# Machine-learning estimates (not first-principles results)

We ran ML-hybrid DFT (HSE06) on N on S's site in CeCuS2 [P21/c] (remark: further charges may be stable) and found that its trap level E_t − E_v (0/-1) is 0.23 eV.
We ran ML-r²SCAN+rVV10 on the Ti–S antisite pair in TiTa2S6 [P6_3/mcm, hexagonal] (charge: 0) and found that its energy required to interchange two atoms on nearby lattice sites is 5.95 eV.
When Ba_i migration in Ba2C [R-3m, rhombohedral] (path: the easiest) is calculated with ML-r²SCAN+rVV10 on a learned potential's paths, the diffusion energy barrier is 0.22 eV.
We ran ML-r²SCAN+rVV10 with HSE06 band edges on P63/mmc Hf(0001) on Pm-3m PbZrO3(100) (remark: this method failed a lab check) and found that its Schottky barrier height for electrons is 0.29 eV.
We ran ML-hybrid DFT (HSE06) on a-Mg–Y–Si–O (26.3 at.% Mg, 14.7 at.% Y, 3.6 at.% Si and 55.5 at.% O) (remark: a learned potential made the glass) and found that its predicted band gap including tail states is 4.77 eV.
We ran ML-r²SCAN+rVV10 on a-SiCN:H (24 at.% Si, 57 at.% C, 6 at.% N and 13 at.% H, mass density 2.450 g cm⁻³) (remark: a learned potential made the glass) and found that its elastic modulus is 206 GPa.
When BaSr2AcLa2Ag3O9 [C2/c, monoclinic] is calculated with ML-r²SCAN+rVV10, the predicted band-gap energy is 2.83 eV.
We ran ML-DFT (r2SCAN) on crystalline HfNbN2 deposited on Al2O3, interfacial oxygen 2 nm⁻² (remark: a learned potential made the glass) and found that its W_sep (unrelaxed) is 3.56 J/m².
We ran ML-r²SCAN with hybrid band edges on amorphous Al0.6Ta0.4O1.03Ge0.44 on 4H-SiC (remark: a learned potential made the glass; this method failed a lab check) and found that its electron barrier height is 0.27 eV.
We ran ML-hybrid DFT (HSE06) on K3NaAu2P2 [Pm, monoclinic] and found that its predicted band-gap energy is 1.35 eV.
We ran ML-r²SCAN+rVV10 on bilayer SnI4O12 (remark: this method failed a lab check) and found that its interlayer separation energy is 0.732 J/m².
When R-3m CuAlO2 (11-20) contacted by Fm-3m NbC (100) is calculated with ML-r²SCAN+rVV10 with HSE06 band edges (remark: this method failed a lab check), the Schottky barrier height for electrons is 1.60 eV.
When I4_1/amd LuPO4 (100)/R-3c NdAlO3 (01-12), lattice match 3 is calculated with ML-r²SCAN+rVV10 with HSE06 band edges (remark: 4f levels left out), the valence band discontinuity ΔE_v (positive if higher in LuPO4) is -1.90 eV.
When CuIrF6 [P-1, triclinic] is calculated with ML-DFT (r2SCAN), the static ε_r is 6.26.
When Sr2Pd4Bi3(021) surface [Cmce, orthorhombic] is calculated with an ML model of the study of adsorption in HSE06+D4 (starting from r²SCAN's structures), the energy of adsorption of hydrogen from D4-corrected HSE06 is -0.30 eV.
We ran ML-r²SCAN+rVV10 with HSE06 band edges on Cmcm La3TaO7(001) on P-4m2 HgCdTe2(100) [zincblende (110)] and found that its valence band discontinuity ΔE_v (positive if higher in La3TaO7) is -2.09 eV.
When largely disordered Zr3Cr on amorphous Al2O3 with 7 O/nm² between them is calculated with ML-DFT (r2SCAN) (remark: a learned potential made the glass; this method failed a lab check), the effective metal work function is 3.44 eV.
When KSrBe2(BO3)2F [P6_3/m, hexagonal] is calculated with ML-DFT (r2SCAN), the high-frequency dielectric constant ε_∞ (r2SCAN) is 2.54.
We ran ML-hybrid DFT (HSE06) on Na2CuBr4 [Pnma, orthorhombic] and found that its predicted band-gap energy is 1.84 eV.
We ran ML-r²SCAN+rVV10 on R-3m Bi2Se3 (0001) deposited on Pm-3n Nb3Sn (100), lattice match 2 (remark: this method failed a lab check) and found that its work of interfacial separation is 2.30 J/m².
We ran ML-r²SCAN+rVV10 on amorphous Ti33Hf31Zr22Nb14 oxide (remark: a learned potential made the glass) and found that its material density is 6.14 g/cc.
We ran an ML model of a learned potential on a-SiAsTe (atomic ratio Si:As:Te = 44:4:52) and found that its mass density ρ_m is 4.12 g/cc.
We ran ML-DFT (r2SCAN) on Zn at infinite dilution in Nb [P6/mmm, hexagonal] and found that its impurity solution energy relative to its pure element is -0.11 eV.
When the (110) surface of Sr2Li2Al4Tl5F23 [P1] is calculated with ML-DFT (r2SCAN), the VBM depth below vacuum is 7.02 eV.